Formula & Space group & Case & Theory & Remark & Result \\
\hline
a-Si27.5Na5.5Al3.7O63.3 & - & - & ML-DFT-r2SCAN & a learned potential made the glass & static dielectric constant 4.79 \\
BaY2GeSe2 & P-3m1, trigonal & (10-12) surface & ML-r2SCAN+rVV10 & - & work function Φ 3.18 eV \\